{"compound": "SrGdMgVO₆", "space_group": "P-1", "method": "ML-r2SCAN shifted to the HSE06 gap", "Abbe's number": 16.8}
{"compound": "BiScLu₂O₆", "space_group": "R3", "method": "ML-r2SCAN shifted to the HSE06 gap with spin–orbit coupling", "Abbe's number": 19.6}
{"compound": "N₁₂H₄Cl₄Se₄", "space_group": "P2₁/c", "method": "ML-r2SCAN+rVV10 shifted to the HSE06 gap", "Abbe's number": 12.4}
{"compound": "K₂ZnZrSe₄", "space_group": "Fddd", "method": "ML-r2SCAN+rVV10 shifted to the HSE06 gap", "Abbe's number": 10.8}
{"compound": "Zn₂Al₂O₅", "space_group": "P1", "method": "ML-r2SCAN shifted to the HSE06 gap", "Abbe's number": 48.8}
{"compound": "Cs₂CoPt₂S₆", "space_group": "C2/m", "method": "ML-r2SCAN+U shifted to the HSE06 gap", "Abbe's number": 6.6}
{"compound": "Mg₂GdAlS₅", "space_group": "Cmc2₁", "method": "ML-r2SCAN shifted to the HSE06 gap", "Abbe's number": 18.0}
{"compound": "AgV₂F₇", "space_group": "P-1", "method": "ML-r2SCAN shifted to the HSE06 gap", "Abbe's number": 18.8}
{"compound": "K₂FeH₆", "space_group": "Fm-3m", "method": "ML-r2SCAN shifted to the HSE06 gap", "Abbe's number": 28.3}
{"compound": "Sr₃NdF₉", "space_group": "P4mm", "method": "ML-r2SCAN shifted to the HSE06 gap", "Abbe's number": 100}
{"compound": "Cs2Li3F5", "space_group": "Ibam", "method": "ML-r2SCAN shifted to the HSE06 gap", "Abbe's number": 88}
{"compound": "SrLaY₆LuIrO₁₈", "space_group": "P-1", "method": "ML-r2SCAN shifted to the HSE06 gap", "Abbe's number": 10.3}
{"compound": "RbSrAlF₆", "space_group": "Imma", "method": "ML-r2SCAN+U shifted to the HSE06 gap", "Abbe's number": 117}
{"compound": "C₉H₁₂CuSi₂O₇", "space_group": "P-1", "method": "ML-r2SCAN+rVV10 shifted to the HSE06 gap", "Abbe's number": 34.6}
{"compound": "Tl₂KEuF₆", "space_group": "F-43m", "method": "ML-r2SCAN shifted to the HSE06 gap", "Abbe's number": 33.3}
{"compound": "Cs₆TeO₆", "space_group": "R-3", "method": "ML-r2SCAN shifted to the HSE06 gap", "Abbe's number": 27.2}
{"compound": "Zr2Ti7Ru7O32", "space_group": "P1", "method": "ML-r2SCAN shifted to the HSE06 gap", "Abbe's number": 8.3}
{"compound": "KRb2PuCl6", "space_group": "R3", "method": "ML-r2SCAN+rVV10 shifted to the HSE06 gap", "Abbe's number": 55.3}
{"compound": "Cd₃HfTe₂F₆", "space_group": "P-3m1", "method": "ML-r2SCAN shifted to the HSE06 gap", "Abbe's number": 10.7}
{"compound": "MgNb8O14", "space_group": "Pbam", "method": "ML-r2SCAN shifted to the HSE06 gap", "Abbe's number": 8.2}
{"compound": "C₁₀H₁₀F₂S₂", "space_group": "P-1", "method": "ML-r2SCAN+rVV10 shifted to the HSE06 gap", "Abbe's number": 22.7}
{"compound": "Ba₃Nb₁₁CrTc₇O₅₇", "space_group": "P2₁/m", "method": "ML-r2SCAN shifted to the HSE06 gap", "Abbe's number": 14.9}
{"compound": "AgCdInF₆", "space_group": "P-31c", "method": "ML-r2SCAN shifted to the HSE06 gap", "Abbe's number": 45.5}
{"compound": "KNa₂Rb₃Br₆", "space_group": "C2/m", "method": "ML-r2SCAN+rVV10 shifted to the HSE06 gap", "Abbe's number": 37.6}
{"compound": "K14Cd2O9", "space_group": "P-3", "method": "ML-r2SCAN shifted to the HSE06 gap", "Abbe's number": 11.3}
{"compound": "Cu₂AlBS₄", "space_group": "I-4", "method": "ML-r2SCAN+rVV10 shifted to the HSE06 gap", "Abbe's number": 17.2}
{"compound": "Na2NpTeO7", "space_group": "Ama2", "method": "ML-r2SCAN shifted to the HSE06 gap", "Abbe's number": 26.0}
{"compound": "SrSnSiS4", "space_group": "P21/m", "method": "ML-r2SCAN shifted to the HSE06 gap", "Abbe's number": 10.8}
{"compound": "Ir₄Cl₉F₃", "space_group": "C2/m", "method": "ML-r2SCAN+rVV10 shifted to the HSE06 gap", "Abbe's number": 11.6}
{"compound": "BaMgNb₃GaO₁₁", "space_group": "Pmmm", "method": "ML-r2SCAN+U shifted to the HSE06 gap", "Abbe's number": 24.7}
{"compound": "BeP₂F₁₂", "space_group": "P1", "method": "ML-r2SCAN+rVV10 shifted to the HSE06 gap", "Abbe's number": 130}
{"compound": "SeOCl₂", "space_group": "P2₁/c", "method": "ML-r2SCAN+rVV10 shifted to the HSE06 gap", "Abbe's number": 20.5}